Surrogate-model predictions

ML-predicted HSE06 gives Hf on Zn's site next to interstitial Be in crystalline InGaZnO4, with Ga and Zn ordered in rows (remark: shallow levels aren't counted) a position of the +4/+2 level above the VBM of 2.73 eV. ML-predicted HSE06 predicts that interstitial hydrogen beside a Ca_Mo substitution in molybdenite (MoS2) in P63/mmc (remark: shallow levels aren't counted) has a transition level above valence band (0/-1) of 0.22 eV. estimated HSE06 predicts that Ba on Be's site next to interstitial Cr in wurtzite BeO (remark: shallow levels aren't counted) has a ε(+1/0) referenced to the valence band edge of 5.79 eV. surrogate HSE06 gives the Li_i defect adjacent to Si occupying one Hf site in baddeleyite-type HfO2 (remark: shallow levels aren't counted) a ε(0/-1) referenced to the valence band edge of 4.63 eV. estimated HSE06 gives Hf on Y's site next to interstitial C in bixbyite Y2O3 (remark: shallow levels aren't counted) a E(0/-1) − E_VBM of 3.47 eV. ML-estimated HSE06 gives the 1NN complex of the Zn-on-Ca substitution with O at a site normally held by F in fluorite CaF2 (remark: shallow levels aren't counted) a location of ε(+1/0) above the valence band edge of 2.3 eV. ML-predicted HSE06 predicts that the As_O substitutional defect paired with the Ta-on-Zr substitution at nearest-neighbour distance in monoclinic ZrO2 (remark: shallow levels aren't counted) has a ε(+8/+6) referenced to the valence band edge of 0.74 eV. ML-estimated HSE06 gives a nearest-neighbor pair of an extra, interstitial H atom and interstitial Cu in α-quartz SiO2 (remark: shallow levels aren't counted) a E(+2/0) − E_VBM of 3.42 eV. ML-estimated HSE06 gives a nearest-neighbor pair of Na at an Al site and Li on the Al site in wurtzite AlN in P63mc (remark: shallow levels aren't counted) a 0/-1 charge-state transition energy above the VBM of 1.58 eV. surrogate HSE06 gives a Te_C substitution next to an extra, interstitial nickel atom in diamond (remark: shallow levels aren't counted) a +2/+1 charge-state transition energy above the VBM of 1.35 eV. surrogate HSE06 predicts that a nitrogen vacancy next to a nickel atom at an interstitial site in wurtzite GaN (remark: shallow levels aren't counted) has a location of ε(+3/+2) above the valence band edge of 0.27 eV. estimated HSE06 predicts that Si on W's site next to interstitial Li in tungstenite (WS2) in P63/mmc (remark: shallow levels aren't counted) has a E(0/-1) − E_VBM of 0.14 eV. ML-HSE06 gives a complex of germanium replacing a hafnium atom and a cobalt atom at an interstitial site in hafnon, HfSiO4 (remark: shallow levels aren't counted) a thermodynamic +2/+1 level above the valence band of 2.93 eV. ML-HSE06 predicts that a Cr atom at an interstitial site beside Be substituting for Ga in beta-Ga2O3 in C2/m (remark: shallow levels aren't counted) has a transition level above valence band (+1/0) of 3.45 eV. ML-predicted HSE06 gives the Mn interstitial adjacent to the Co_i defect in diamond cubic Si in Fd-3m (remark: shallow levels aren't counted) a transition level above valence band (+1/0) of 0.81 eV. ML-HSE06 predicts that the nearest-neighbour pair of F at an interstitial site and the B-on-La substitution in rhombohedral perovskite LaAlO3 (remark: shallow levels aren't counted) has a transition level above valence band (+2/+1) of 0.29 eV. estimated HSE06 predicts that a H_i interstitial beside interstitial Cu in 4H-SiC in P63mc (remark: shallow levels aren't counted) has a +2/0 level, VBM-referenced of 1.14 eV. ML-predicted HSE06 gives N in place of one B atom next to the B vacancy in h-BN (remark: shallow levels aren't counted) a thermodynamic charge transition level (-2/-3) from the valence band of 5.26 eV. estimated HSE06 predicts that the B_Si-La_Si pair in β-Si3N4 (remark: shallow levels aren't counted) has a transition level for +1/0 relative to the VBM of 0.41 eV. surrogate HSE06 predicts that a zinc atom occupying a germanium site beside an aluminum atom occupying a germanium site in diamond-cubic Ge in Fd-3m (remark: shallow levels aren't counted) has a transition level above valence band (-2/-3) of 0.52 eV. estimated HSE06 gives a complex of a Sc atom occupying a Hf site and a Ti atom occupying a Zr site in Hf0.5Zr0.5O2 in hafnia's polar orthorhombic form, with Hf and Zr in alternate (001) planes (remark: shallow levels aren't counted) a +1/0 level, VBM-referenced of 0.62 eV. ML-HSE06 gives Hf on Zn's site next to interstitial Co in wurtzite ZnO (remark: shallow levels aren't counted) a transition level for +4/+3 relative to the VBM of 0.61 eV. ML-HSE06 gives an empty Ge lattice site and S substituting for O on neighbouring sites in tetragonal GeO2 (remark: shallow levels aren't counted) a +2/-1 charge-state transition energy above the VBM of 2 eV. ML-HSE06 predicts that Sn on In's site next to interstitial N in CuAu-I ordered InGaAs2 in P-4m2 (an ordered alloy) (remark: shallow levels aren't counted) has a location of ε(+1/0) above the valence band edge of 0.08 eV. surrogate HSE06 predicts that the first-neighbour pair formed by interstitial Cu and Ge on the Al sublattice in alpha-Al2O3 in R-3c (remark: shallow levels aren't counted) has a location of ε(+2/0) above the valence band edge of 4.87 eV. ML-estimated HSE06 predicts that the first-neighbour pair formed by the In_Ga substitutional defect and one Fe atom in place of a host Ga atom in zinc-blende GaP (remark: shallow levels aren't counted) has a (0/-1) level measured from the valence band maximum of 0.87 eV. ML-estimated HSE06 predicts that a nearest-neighbor pair of a Se vacancy and Al in place of one W atom in bulk 2H-WSe2 (remark: shallow levels aren't counted) has a transition level for 0/-2 relative to the VBM of 0.57 eV. ML-predicted HSE06 predicts that a single B atom replacing Ti and a single Sr vacancy on neighbouring sites in tetragonal SrTiO3 (remark: shallow levels aren't counted) has a 0/-1 level, VBM-referenced of 0.77 eV. surrogate HSE06 gives C at a site normally held by O immediately neighbouring a single Na atom replacing Mg in MgO in Fm-3m (remark: shallow levels aren't counted) a transition level above valence band (+3/+2) of 2.1 eV. ML-estimated HSE06 predicts that a single Zn atom replacing La next to one Na atom in place of a host La atom in hexagonal La2O3 (remark: shallow levels aren't counted) has a transition level for -1/-3 relative to the VBM of 1.44 eV.